Neural-network predictions (not simulated directly).

* monoclinic Ga3FeAs4O16 [No. 12]: ML-r2SCAN+rVV10 ρ_calc 5.31 g cm⁻³
* rhombohedral Tc4Fe2Mg2SeO13 [No. 155]: ML-r2SCAN meta-GGA ρ_calc 5.37 g cm⁻³
* cubic AuPt8Pd2NiAl3 [No. 225]: ML-r2SCAN meta-GGA ρ_calc 15.7 g cm⁻³
* rhombohedral Ni8Mg2YSr [No. 160]: ML-r2SCAN meta-GGA ρ_calc 6.69 g cm⁻³
* trigonal MgAlGeO6B [No. 147]: ML-PBE0 ρ_calc 4.16 g cm⁻³
* monoclinic CdAu2GeTe2S2 [No. 5]: ML-r2SCAN+rVV10 ρ_calc 7.02 g cm⁻³
* triclinic NiSb4WO12 [No. 2]: ML-r2SCAN meta-GGA ρ_calc 6.88 g cm⁻³
* orthorhombic TiAlLi3O5 [No. 33]: ML-r2SCAN+U ρ_calc 2.81 g cm⁻³
* cubic ScOsWMg [No. 216]: ML-r2SCAN meta-GGA ρ_calc 11.2 g cm⁻³
* tetragonal PdLa2Sb7 [No. 109]: ML-r2SCAN meta-GGA ρ_calc 7.14 g cm⁻³
* orthorhombic Sr2PGe [No. 31]: ML-r2SCAN meta-GGA ρ_calc 4.08 g cm⁻³
* tetragonal HfTlBa2 [No. 122]: ML-r2SCAN+rVV10 ρ_calc 7.12 g cm⁻³